Values estimated by a neural network.

According to ML-r²SCAN, FrCaBe2(BO3)2F in P-31c (at 300 K) has a frequency below which heat is carried (50%) of 88.7 cm-1.